crystal  space group  system  theory  remark  result
zinc-blende Sn0.5Si0.5  -  Sn–Si antisite pair, charge: 0  ML-r2SCAN  -  formation energy of a close antisite pair 0.00 eV
CaHf on amorphous HfSiO4  -  -  ML-r2SCAN  a learned potential made the glass; this method failed a lab check  effective work function (EWF) 3.68 eV
tetragonal FeF2(110)/cubic RbH(110) heterojunction, lattice match 3  -  -  ML-r²SCAN+rVV10 with HSE06 band edges  -  Ev(FeF2) - Ev(RbH) 0.50 eV
cubic YMg(111) contact to cubic Ca3SnO(100)  -  -  ML-r²SCAN+rVV10 with HSE06 band edges  this method failed a lab check  barrier height ΦBn 0.45 eV
MgWO4 (magnesium wolframate)  P2/c, no. 13  W_Mg, under the most favorable growth conditions for the defect  ML-r²SCAN with HSE06 band edges  further charges may be stable  E_form (EF at midgap) -1.33 eV
rhombohedral AgScO2(01-12)/zinc-blende ZnTe(100) heterojunction, lattice match 2  -  -  ML-r²SCAN+rVV10 with HSE06 band edges  -  Ev(AgScO2) - Ev(ZnTe) -1.91 eV
crystalline NiMoC2 on amorphous ZrO2 with 7 O/nm² between them  -  -  ML-r2SCAN  a learned potential made the glass; this method failed a lab check  effective work function (EWF) 4.45 eV
a-Ga<sub>21.1</sub>Zn<sub>10.5</sub>Al<sub>6.7</sub>In<sub>3.8</sub>O<sub>57.9</sub>  -  -  ML-r²SCAN+rVV10  a learned potential made the glass  volumetric mass density 5.10 g/cm3
a-In0.57Si0.18Sn0.14Al0.11O1.66  -  -  ML-r²SCAN+rVV10  a learned potential made the glass  modulus of elasticity in tension 105 GPa
Tb2Ni2Sn  Immm, no. 71  (010) slab  an ML model of the study of adsorption in HSE06 (starting from r²SCAN's structures)  -  energy of nitrogen adsorption with the Heyd–Scuseria–Ernzerhof (HSE06) functional -1.01 eV
a-Mg0.78Si0.14Sn0.08O1.22  -  -  ML-r²SCAN+rVV10  a learned potential made the glass  volumetric mass density 3.40 g/cm3
Pt3V on amorphous SiO2  -  -  ML-r2SCAN  a learned potential made the glass  work of adhesion Wad for rigid separation 0.61 J/m2